Values estimated by a neural network (not calculations)

When a-Ga12Ge31S57 is calculated with ML-DFT-HSE06 (remark: a learned potential made the glass), the estimated electronic gap not counting tail states is 2.54 eV.

We ran ML-DFT-HSE06 on a-Ge36Si19Te31Se14 (remark: a learned potential made the glass) and found that its estimated electronic gap not counting tail states is 1.52 eV.

When amorphous 45Ta2O5·36Ga2O3·19Sc2O3 is calculated with ML-DFT-HSE06 (remark: a learned potential made the glass), the estimated Eg including tail states is 4.83 eV.

When a-Ge15Si17As26S42 is calculated with ML-DFT-HSE06 (remark: a learned potential made the glass), the estimated electronic gap not counting tail states is 2.33 eV.

We ran ML-DFT-HSE06 on a-Si0.4Mg0.34Y0.26O0.83N0.467 (remark: a learned potential made the glass) and found that its estimated Eg including tail states is 4.04 eV.

We ran ML-DFT-HSE06 on a-Ge20Te71Se9 (remark: a learned potential made the glass) and found that its estimated electronic gap not counting tail states is 1.34 eV.

When a-Al0.72Si0.28O1.318N0.215 is calculated with ML-DFT-HSE06 (remark: a learned potential made the glass), the estimated Eg including tail states is 4.55 eV.

When a-Ge10Si17Sb26Se47 is calculated with ML-DFT-HSE06 (remark: a learned potential made the glass), the estimated electronic gap not counting tail states is 1.83 eV.

When amorphous Al71La12Si9Ta8 oxide is calculated with ML-DFT-HSE06 (remark: a learned potential made the glass), the estimated Eg including tail states is 5.36 eV.

We ran ML-DFT-HSE06 on a-Si13As45Se12S30 (remark: a learned potential made the glass) and found that its estimated electronic gap not counting tail states is 2.36 eV.

When a-Ge9Si24Te13S54 is calculated with ML-r2SCAN+D3 (remark: a learned potential made the glass), the estimated electronic gap not counting tail states is 2.10 eV.

We ran ML-DFT-HSE06 on amorphous 90.7SiO2·9.3Y2O3 (remark: a learned potential made the glass) and found that its estimated Eg including tail states is 6.00 eV.